Within ML-r²SCAN with HSE06 band edges, a Si(Ag) center in Ag2CdSiS4 in C2/m, monoclinic (Δμ at the growth limit of lowest defect ΔH_f) (remark: further charges may be stable) is found to have a formation energy for E_F in the middle of the band gap of 2.43 eV.
Within ML-r²SCAN with HSE06 band edges, a Ge(B) center in Sr7Zr(BO3)6 in R-3, rhombohedral (Δμ at the growth limit of lowest defect ΔH_f) (remark: further charges may be stable) is found to have a formation energy for E_F in the middle of the band gap of 1.59 eV.
Within an ML model of the study of a defect (r²SCAN, against HSE06's band edges, with one trapped carrier's self-interaction removed), interstitial Cu in ScGa7N8 in Cm (remark: further charges may be stable) is found to have a mid-gap defect formation energy in the most favourable chemical-potential limit of 3.29 eV.
Within ML-r²SCAN+rVV10 with HSE06 band edges, C on As's site in Ga4SbAs3 in P-43m (in the growth that favours it most) (remark: further charges may be stable) is found to have a formation energy for E_F in the middle of the band gap of 1.69 eV.
Within ML-r²SCAN with HSE06 band edges, a V(N) center in La5O2NS4 in C2/m, monoclinic (Δμ at the growth limit of lowest defect ΔH_f) (remark: further charges may be stable) is found to have a formation energy for E_F in the middle of the band gap of -0.41 eV.
Interstitial Mg in GeS in Pnma (in the growth that favours it most) was studied in ML-r²SCAN+rVV10 with HSE06 band edges (remark: further charges may be stable), where its formation energy for E_F in the middle of the band gap equals 2.76 eV.
A Cl(O) center in microcline KAlSi3O8 (Δμ at the growth limit of lowest defect ΔH_f) was studied in ML-r²SCAN with HSE06 band edges (remark: further charges may be stable), where its formation energy for E_F in the middle of the band gap equals 1.34 eV.
Within ML-r²SCAN with HSE06 band edges, interstitial H in Bi3O2S2Cl in I4mm (in the growth that favours it most) (remark: further charges may be stable) is found to have a formation energy for E_F in the middle of the band gap of 0.34 eV.
Within ML-r²SCAN with HSE06 band edges, a V(In) center in InAlN2 in Pmc21, orthorhombic (Δμ at the growth limit of lowest defect ΔH_f) (remark: further charges may be stable) is found to have a formation energy for E_F in the middle of the band gap of 5.99 eV.
A W(Nb) center in LiNbO3 in R-3, rhombohedral (Δμ at the growth limit of lowest defect ΔH_f) was studied in ML-r²SCAN with HSE06 band edges (remark: further charges may be stable), where its formation energy for E_F in the middle of the band gap equals -1.11 eV.
An O(La) center in La2Si2O7 in C2/m, monoclinic (Δμ at the growth limit of lowest defect ΔH_f) was studied in ML-r²SCAN with HSE06 band edges (remark: further charges may be stable), where its formation energy for E_F in the middle of the band gap equals 3.72 eV.
A H(i) center in TiGe2O6 in C2/c, monoclinic was studied in an ML model of the study of a defect (r²SCAN, against HSE06's band edges) (remark: further charges may be stable), where its mid-gap defect formation energy in the most favourable chemical-potential limit equals -0.23 eV.
A Cl(O) center in Ni(NO3)2 in P-1, triclinic (Δμ at the growth limit of lowest defect ΔH_f) was studied in ML-r²SCAN with HSE06 band edges (remark: further charges may be stable), where its formation energy for E_F in the middle of the band gap equals 3.02 eV.
Within ML-r²SCAN with HSE06 band edges, a F(O) center in YVO4 in Cmcm, orthorhombic (Δμ at the growth limit of lowest defect ΔH_f) (remark: further charges may be stable) is found to have a formation energy for E_F in the middle of the band gap of 0.16 eV.
Within ML-r²SCAN with HSE06 band edges, a Ba(Sn) center in Ba7MgSn12O32 in Cm, monoclinic (Δμ at the growth limit of lowest defect ΔH_f) (remark: further charges may be stable) is found to have a formation energy for E_F in the middle of the band gap of 4.31 eV.
Within ML-r²SCAN+rVV10 with HSE06 band edges, a F(Se) center in orthorhombic LiInSe2 (Δμ at the growth limit of lowest defect ΔH_f) (remark: further charges may be stable) is found to have a formation energy for E_F in the middle of the band gap of 1.53 eV.
Within ML-r²SCAN+rVV10 with HSE06 band edges, a F(S) center in YBiCoS5 in P1, triclinic (Δμ at the growth limit of lowest defect ΔH_f) (remark: further charges may be stable) is found to have a formation energy for E_F in the middle of the band gap of 0.93 eV.
A H(i) center in Hf2ON2 in P1, triclinic was studied in an ML model of the study of a defect (r²SCAN, against HSE06's band edges) (remark: further charges may be stable), where its mid-gap defect formation energy in the most favourable chemical-potential limit equals 0.73 eV.
A V(As) center in K2Na2ZnAs2 in R-3m, rhombohedral (Δμ at the growth limit of lowest defect ΔH_f) was studied in ML-r²SCAN+rVV10 with HSE06 band edges (remark: further charges may be stable), where its formation energy for E_F in the middle of the band gap equals 0.75 eV.
Within ML-r²SCAN+rVV10 with HSE06 band edges, a F(Te) center in Te in P3121, trigonal (Δμ at the growth limit of lowest defect ΔH_f) (remark: further charges may be stable) is found to have a formation energy for E_F in the middle of the band gap of 1.10 eV.
Within ML-r²SCAN with HSE06 band edges, a Pr(Ba) center in Ba2ZrTiO6 in R3m, rhombohedral (Δμ at the growth limit of lowest defect ΔH_f) (remark: further charges may be stable) is found to have a formation energy for E_F in the middle of the band gap of -1.30 eV.
La on Ca's site in CaCuP2O7 in Imma (in the growth that favours it most) was studied in ML-r²SCAN with HSE06 band edges (remark: further charges may be stable), where its formation energy for E_F in the middle of the band gap equals 0.14 eV.
Interstitial H in BaLaAuTeSe2 in Cmcm (in the growth that favours it most) was studied in ML-r²SCAN+rVV10 with HSE06 band edges (remark: further charges may be stable), where its formation energy for E_F in the middle of the band gap equals 1.86 eV.
Within ML-r²SCAN+rVV10 with HSE06 band edges, a Sr(S) center in Ga2S3 in Cc, monoclinic (Δμ at the growth limit of lowest defect ΔH_f) (remark: further charges may be stable) is found to have a formation energy for E_F in the middle of the band gap of 2.53 eV.
N on Se's site in Sc2TeSe2 in Immm (in the growth that favours it most) was studied in ML-r²SCAN+rVV10 with HSE06 band edges (remark: further charges may be stable), where its formation energy for E_F in the middle of the band gap equals 0.99 eV.
O on N's site in Si2ON2 in P1 was studied in an ML model of the study of a defect (r²SCAN, against HSE06's band edges) (remark: further charges may be stable), where its mid-gap defect formation energy in the most favourable chemical-potential limit equals 1.15 eV.
A Cl(O) center in Bi2Al4O9 in Pbam, orthorhombic (Δμ at the growth limit of lowest defect ΔH_f) was studied in ML-r²SCAN with HSE06 band edges (remark: further charges may be stable), where its formation energy for E_F in the middle of the band gap equals 1.84 eV.
Within ML-r²SCAN with HSE06 band edges, a Zr(Ho) center in M-type HoTaO4 (Δμ at the growth limit of lowest defect ΔH_f) (remark: further charges may be stable) is found to have a formation energy for E_F in the middle of the band gap of -1.13 eV.
Within ML-r²SCAN+rVV10 with HSE06 band edges, interstitial H in Sr5As8 in C2/m (in the growth that favours it most) (remark: further charges may be stable) is found to have a formation energy for E_F in the middle of the band gap of 1.11 eV.
A N(O) center in In3CoO6 in R-3, rhombohedral (Δμ at the growth limit of lowest defect ΔH_f) was studied in ML-r²SCAN with HSE06 band edges (remark: further charges may be stable), where its formation energy for E_F in the middle of the band gap equals 3.34 eV.
A P(S) center in MgCd3S4 in Amm2, orthorhombic was studied in an ML model of the study of a defect (r²SCAN+rVV10, against HSE06's band edges, with one trapped carrier's self-interaction removed) (remark: further charges may be stable), where its mid-gap defect formation energy in the most favourable chemical-potential limit equals 1.34 eV.
Within ML-r²SCAN with HSE06 band edges, a Se(S) center in RbCu2VS4 in Ama2, orthorhombic (Δμ at the growth limit of lowest defect ΔH_f) (remark: further charges may be stable) is found to have a formation energy for E_F in the middle of the band gap of 0.11 eV.